Machine-learning estimates for possibly hypothetical materials (not first-principles results).

When Ga7Se10 [C2] is calculated with ML-hybrid DFT (HSE06), the estimated band gap is 2.15 eV.